Surrogate-model predictions

MgO (Fm-3m), Cl atom at an interstitial site with charge +1, rock-salt | ML-HSE06 | activation energy for migration 1.74 eV
GaN (P63mc), F interstitial [+1], wurtzite | ML-estimated HSE06 | migration barrier 2.16 eV